Estimates, from a fitted model

Columns: ML-estimated E_g^dir [electron volts]; ML-estimated volume per atom [Å³]; ML-estimated Young's modulus E [GPa]; ML-estimated E_g [eV]; ML-estimated volume modulus [GPa]
CaHfH2CN4: 3.85 11.53 86 3.36 73
Yb₄Ge₂S₃O₇: 2.25 14.38 141 2.89 122
Ru₀.₅Ti₀.₅S₁.₉₇: 0.78 17.47 95 0.57 60
Na₁₂ZnFe₂Ge₄Se₁₈: 1.86 25.3 31.1 1.87 28.3
CrAgTe2: 0.36 25.0 48.4 0.04 45.6
Pb0.17Sr0.83Ti0.995Mn0.005O3 (P4mm): 3.59 12.10 213 3.20 146
NaP₂.₈Sb₁.₂N₇: 4.16 12.38 141 3.29 88
MnGeTeO₆: 3.47 11.31 159 2.67 131
Cs2AgBiBr4.84I1.16: 2.47 37.6 22.5 2.20 22.0
CdGaCu₃O₄: 1.66 12.59 83 1.74 113
ScAgS₂ (P3m1, trigonal): 2.68 20.3 67 2.09 68
TaFeAs: 1.62 14.62 256 0.79 191
Mg₄Te₇As₆: 1.16 26.7 54 1.02 37.9
Ge₀.₈₉In₀.₁₁S: 1.82 22.4 44.5 1.64 31.1
Si₀.₀₅₄₄Bi₀.₀₁₃₆Ge₀.₉₁₆Sn₀.₀₁₆: 0.67 22.9 102 0.57 72
GeS0.6Se0.4: 1.41 21.4 51 1.39 38.8
Sn₂SeO (Pnma, orthorhombic): 1.26 22.4 49.8 0.98 35.9
NbAg₃S₄ (P4̄3m, cubic): 2.96 25.4 30.5 2.46 25.5
Sm₃Cr₄H₃Se₃S₆: 1.49 18.26 79 1.19 60
CaErCuTe₃: 1.44 27.9 52 1.28 41.5
Pt₀.₅₈₂Co₀.₃₈₈S₂: 1.27 17.30 98 0.74 58
Eu₈Sb₃Sr₃S₁₈: 1.42 24.2 67 1.44 56
Sr₃PI₃: 2.46 38.5 39.8 2.65 25.6
Mg0.88Cu0.12Se: 2.45 21.8 73 3.01 60
As₂Te₃O₁₁: 4.41 14.36 68 4.00 40.6
BeSnHgIr₂S₇: 1.62 19.09 93 1.32 83
Sr2NbBiO6: 3.34 14.75 135 2.88 115
AlGe₃As₃: 0.97 22.3 82 0.93 48.4
PS2 (P63/mmc): 3.13 23.6 24.5 3.02 13.9
Cd3GaC6N7: 5.85 19.49 23.1 4.98 22.2
GdIO: 4.03 24.6 57 4.51 38.1
Ge₄Ag₁₀O₁₃: 1.51 14.32 42.4 1.75 81